ML-HSE06 hybrid DFT gives a S vacancy defect in ordered Sn₀.₇₅Ge₀.₂₅S (R3, rhombohedral) (remark: further charges may be stable) a (0/-) acceptor level above the valence band of 1.31 eV.
ML-r²SCAN with HSE06 band edges predicts that an Al substitutional on Si in O₃SiZn (C2/c, monoclinic) (remark: further charges may be stable) has a (0/-) acceptor level above the valence band of 1.52 eV.
ML-HSE06 hybrid DFT gives a Mn substitutional on In in CdIn₇Li₇Mg₄Te₁₉ (P1̄, triclinic) (remark: further charges may be stable) a (0/-) acceptor level above the valence band of 0.33 eV.
ML-PBE0 predicts that a Si substitutional on Hf in ferroelectric orthorhombic HfO₂ (remark: further charges may be stable) has a (0/-) acceptor level above the valence band of 5.24 eV.
ML-HSE06 hybrid DFT gives a N substitutional on O in O₃PdSe (P2₁/m, monoclinic) (remark: further charges may be stable) a (0/-) acceptor level above the valence band of 1.46 eV.
ML-r²SCAN with HSE06 band edges gives a Mn substitutional on Ta in double perovskite O₆Sr₂TaY (remark: further charges may be stable) a (0/-) acceptor level above the valence band of 1.26 eV.
ML-HSE06 hybrid DFT gives an As substitutional on S in 2H beta-CCuNS (remark: further charges may be stable) a (0/-) acceptor level above the valence band of 1.24 eV.
ML-r²SCAN with HSE06 band edges predicts that a N substitutional on Se in GeIrSe (P2₁, monoclinic) (remark: further charges may be stable) has a (0/-) acceptor level above the valence band of 0.34 eV.
ML-r²SCAN with HSE06 band edges predicts that a Ga substitutional on Au in Au₂O₆Te (P2₁/c, monoclinic) (remark: further charges may be stable) has a (0/-) acceptor level above the valence band of 2.22 eV.
ML-r²SCAN with HSE06 band edges gives a Mg substitutional on Dy in Dy₂OSe₂ (P2₁/c, monoclinic) (remark: further charges may be stable; 4f levels left out) a (0/-) acceptor level above the valence band of 0.20 eV.
ML-HSE06 hybrid DFT predicts that Na on Ca's site in CaF2 (Pnma) (remark: further charges may be stable) has a (0/-) acceptor level above the valence band of 1.18 eV.
ML-HSE06 hybrid DFT gives a Li substitutional on Sr in N₂O₆Sr (Pa3̄, cubic) (remark: further charges may be stable) a (0/-) acceptor level above the valence band of 1.17 eV.